Estimates for ideal, clean interfaces

surrogate r²SCAN+rVV10 gives a sodium tetrafluoroaluminate (010)/sodium nitrate (10-11) stack a work of separation of 0.38 J m-2.
surrogate r²SCAN+rVV10 gives P6/mmm ThIr5(10-10) on P4/mmm Ba2Nb5O9(001) a work of separation of 2.3 J m-2.